Learned estimates of DFT results for materials that may not exist (not calculations)

Within ML-r2SCAN+rVV10, P-3m1 ZrS2(0001) on Fm-3m K2PtCl6(111) (remark: this method failed a lab check) is found to have an ideal work of separation (W_sep) of 0.3 J m⁻².

LaCoPd [R-3m] was studied in ML-HSE, where its estimated band gap equals 0.0 eV.

Within ML-GGA-PBEsol, the (210) face of EuRuB2 [Pnma] is found to have an E_vac − EF of 3.5 eV.

Vac_{S}^0 in AgCoS2 [R-3m] (S-rich conditions) was studied in ML-r²SCAN, where its E_f equals 2.5 eV.

Within ML-r²SCAN, melt-quenched amorphous As0.83Sb0.17 (remark: a learned potential made the glass) is found to have a low-frequency dielectric constant of 23.

ZnSbAsO4 [Pbam] was studied in ML-r2SCAN+rVV10, where its me* equals 1.0 mₑ.

Vac_{Ag}^0 in Ag2HfSiO5 [Pm] (Ag-rich conditions) was studied in ML-r²SCAN, where its E_f equals 0.7 eV.

amorphous Al64Mg20Si12Ca4 oxide was studied in ML-r2SCAN+rVV10 (remark: a learned potential made the glass), where its energy of formation equals -3.2 eV atom⁻¹.

BaMo4O8 [C2/m] was studied in ML-r2SCAN+U, where its valence-band hole effective mass equals 2.7 mₑ.

a film of CuAl on Si (001) was studied in ML-r2SCAN with HSE06 band edges (remark: this method failed a lab check), where its n-type SBH equals 0.5 eV.

melt-quenched amorphous Si0.75Li0.2P0.05O1.725 was studied in ML-r2SCAN+rVV10 (remark: a learned potential made the glass), where its energy of formation equals -2.9 eV atom⁻¹.

A dilute Co solute in Hf [P63/mmc] was studied in ML-r²SCAN, where its heat of solution with respect to the pure elemental solute equals 1.1 eV.

Within ML-r²SCAN, PbCe2Si2S8 [Cc] is found to have a valence-band hole effective mass of 31 mₑ.

Ga4RhF15 [R32] was studied in ML-r²SCAN, where its bulk elastic modulus equals 53 GPa.

Fe interstitial migration in Tl3FeI5 [Ibam] (ion charge: 2, path: the easiest) was studied in ML-HSE06 on a learned potential's paths, where its diffusion energy barrier equals 0.8 eV.

Within ML-r2SCAN and r2SCAN+rVV10, Rb3InS3 [C2/m] is found to have a low-frequency dielectric constant of 7.

Within ML-r²SCAN, a neutral Be vacancy in Be5SeS4 [I4/mmm] (Be-rich) is found to have an E_f of 3.2 eV.

Within ML-r²SCAN, a film of Nb4N5 on Ge (111) is found to have an interface energy of 1.6 J m⁻².

Si_{i} in aluminium molybdate [Pbcn] (Δμ at the growth limit of lowest defect ΔHf) was studied in ML-r2SCAN with HSE06 band edges (remark: further charges may be stable), where its midgap formation energy equals 3.7 eV.

The (33-1) face of MgCd2Te3 [Cc] was studied in ML-r2SCAN+rVV10, where its E_vac − E_VBM equals 5.8 eV.

KFeO2 [C2/c] (at 300 K) was studied in ML-r2SCAN+U, where its kL (no isotope scattering) equals 2.5 W/mK.

CuPd(110) on Sc2Si2O7(111) (thortveitite structure) was studied in ML-r2SCAN+rVV10 with HSE06 band edges, where its n-type SBH equals 2.5 eV.

Cd migration by the vacancy mechanism in Li2Cd3O4 [C2/m] (charge: 2, path: the easiest) was studied in ML-r2SCAN on a learned potential's paths, where its diffusion energy barrier equals 0.8 eV.

Within ML-r2SCAN+U, Vac_{O}^0 in ZnMnGa2O6 [C2/c] (O-rich conditions) is found to have an E_f of 3.3 eV.